Predictions of a model fitted to DFT for possibly hypothetical materials (not calculations)

[ML-r²SCAN] GaPd7P2 [I4/mmm]: K = 177 GPa